Ba3(BO3)2 [R-3c] | ML-HSE06 | electronic permittivity: 2.98
La7NdO20Ti4 [P2_1/m] | ML-HSE06, on the structure from r2SCAN+U | electronic permittivity: 4.36
C3N4SnTi [R-3] | ML-r2SCAN | electronic permittivity by r2SCAN: 6.25
AsCu4HKO10P [R3m] | ML-HSE06 | electronic permittivity: 3.24
CKNpO5 [Pmn2_1] | ML-HSE06 | electronic permittivity: 2.70
BaCu2F6 [P21/m] | ML-r2SCAN | electronic permittivity by r2SCAN: 2.64
LaAlO3 [R32] | ML-HSE06 | electronic permittivity: 4.13
CrFeO6W [I-42d] | ML-HSE06 | electronic permittivity: 5.59
BaGe2O4 [P-1] | ML-HSE06 | electronic permittivity: 3.43
C5Ca5F5K3O15Rb2 [Cm] | ML-HSE06 | electronic permittivity: 2.32
Ca3Fe4O9 [P-3c1] | ML-r2SCAN | electronic permittivity by r2SCAN: 5.45
YCuMgS3 [Cmcm] | ML-r2SCAN | electronic permittivity by r2SCAN: 6.72